Estimates, from a fitted model

# ML-estimated refractive index; ML-estimated ΔH_f [eV/at.]
KSeF5: 1.42, -2.17
Pb0.5354Ba0.0166Cd0.273Sr0.175F2: 1.67, -2.71
Hf0.76Y0.24O1.9: 2.07, -3.88
RbFe(GeO3)2: 1.81, -1.91
Al1.81Co1.19O4: 1.88, -2.75
Ag1 C1 N3 Zn3: 2.15, -0.02
Mn1 O4 Zr1: 2.50, -2.83
rhombohedral Br3 Sc1 [R-3]: 1.99, -1.99